Calculated results with some random noise added

formula & case & method & (+/0) level relative to the valence band maximum [eV] \\
\hline
silicon & Te_Si & approximate HSE06 hybrid DFT & 1.09 \\